Surrogate-model predictions for known or invented materials (not simulated directly)

ML-HSE06 run on palmierite-type V₂Ba₃O₈, F_O (remark: further charges may be stable) finished: charge-state transition level (0/1+) referenced to the VBM = 3.53 eV
ML-HSE06 run on Mg3Te2Se in Cc, Cl on Te's site (remark: further charges may be stable) finished: charge-state transition level (0/1+) referenced to the VBM = 3.04 eV
ML-r2SCAN with HSE06 band edges run on sodium silver oxide (Na₃AgO₂) in Ibam, Hᵢ (remark: further charges may be stable) finished: charge-state transition level (0/1+) referenced to the VBM = 1.51 eV
ML-HSE06 run on lithium magnesium aluminum phosphide (LiMgAlP₂) in F-43m, Se_P (remark: further charges may be stable) finished: charge-state transition level (0/1+) referenced to the VBM = 2.04 eV
ML-HSE06 run on Ta₂SiO₇ in C2/c, V_O (remark: further charges may be stable) finished: charge-state transition level (0/1+) referenced to the VBM = 4.35 eV
ML-r2SCAN with HSE06 band edges run on ordered Mg₀.₂₅Zn₀.₇₅O in P-43m, Zn_O (remark: further charges may be stable) finished: charge-state transition level (0/1+) referenced to the VBM = 2.63 eV
ML-HSE06 run on rubidium silver selenide (RbAgSe₄) in P2₁2₁2₁, Sb_Se (remark: further charges may be stable) finished: charge-state transition level (0/1+) referenced to the VBM = 0.55 eV
ML-DD-RSH-CAM run on calcium magnesium arsenide (CaMg₂As₂) in P-3m1, V_As (remark: further charges may be stable) finished: charge-state transition level (0/1+) referenced to the VBM = 2.03 eV